# Neural-network predictions for materials that may not exist (not simulated directly)

Q: What does ML-DFT-r2SCAN give for tetragonal In2LaRh2 in P4/mbm, no. 127?
A: The interband ε2 (1.25 eV) is 23.4.